Formula  Symmetry  Theory  MFA critical temperature T$_{c}$ [K]
ZrNiPdAl  #164  ML-r2SCAN meta-GGA  41